Estimates, from a fitted model

# ML-estimated thermal conductivity [W/m·K]; ML-estimated melting point T_m [kelvins]; ML-estimated Debye temperature θ_D [K]; ML-estimated average atomic volume [Å^3]
AgGa7Nb2O16, 2.31 1636 461 11.51
Mg2Ge0.38Si0.62, 4.00 1347 531 21.4
Er2Si2Se7, 1.42 1379 212 25.8
Ga2Sr3SO5, 2.69 1759 389 15.36
PdBiTm (F-43m, cubic), 2.66 1614 207 23.8
W0.8Mo0.2Se2, 24.2 1564 241 20.2
BrFeO, 6.9 1016 234 18.41
Ca0.7056Sr0.3024Mg0.984Fe0.005Mn0.003C2O6, 3.94 1261 544 10.75
PdNdO3, 8.6 1787 383 12.52
Ba0.72Sr0.28F2, 3.11 1568 300 18.69
InCuSCl2 (Cmcm, orthorhombic), 1.24 819 210 22.4
AgTbS2, 0.98 1471 235 22.3
CoHfGe, 5.4 1896 351 15.15
La3GaO6, 2.80 2190 381 15.77
Hf3Cs4Ge3O14, 2.03 1703 324 17.31
AlCdLa3S7, 0.93 1578 275 23.7